Estimated by a model fitted to DFT

[ML-r²SCAN+rVV10] PdHg(101) (P4/mmm)/LaCuOS(101) (P4/nmm) junction (remark: this method failed a lab check: work of separation): W_sep = 0.92 J/m2
[ML-r²SCAN+rVV10] Nb₂C(011) (Pnma)/Co₂FeAl(110) (Fm3̄m) junction: W_sep = 2.9 J/m2
[ML-r²SCAN+rVV10] Cmcm LaRh(010) on P-4m2 InGaSb2(001) [zincblende (100)] (remark: this method failed a lab check: work of separation): W_sep = 1.62 J/m2
[ML-r²SCAN+rVV10] NaLuS₂(0001) (R3̄m)/YCuS₂(001) (Pnma) junction: W_sep = 0.66 J/m2
[ML-r²SCAN+rVV10] R-3c Ga2O3(0001) on Pnnm RuSb2(110): W_sep = 0.85 J/m2
[ML-r²SCAN+rVV10] Pt₂Ge(101̄1) (P6̄2m)/AgCd₂GaS₄(100) (Pmn2₁) junction (remark: this method failed a lab check: work of separation): W_sep = 1.46 J/m2
[ML-r²SCAN+rVV10] film of AgMg(110) on W-ended WC(0001) (remark: this method has passed no lab check, and failed one on pairs that react): W_sep = 3.14 J/m2
[ML-r²SCAN+rVV10] ZrSi₂(010) (Cmcm)/TiAl(110) (P4/mmm) junction: W_sep = 3.68 J/m2